| Compound | Functional | Remark | ΔE_form [eV atom⁻¹] |
|---|---|---|---|
| amorphous B54Nb24Si22 oxide | ML-r2SCAN+rVV10 | a learned potential made the glass | -2.7 |